# Values estimated by a neural network for real and hypothetical materials (not first-principles results)

According to ML-HSE06 + SOC, ZnO/In0.0625Ga0.9375N on GaN(0001) (remark: this method failed a lab check) has a hole barrier from the first layer into the second of 0.0 eV.